ML estimates for materials that may not exist:

With ML-r2SCAN, we obtain for RuFeTa (Cmcm) a lowest plasmon of 15.7 eV. Calculations on Zr₆C₄P (Cmcm) with ML-r2SCAN yield a lowest plasmon of 19.5 eV.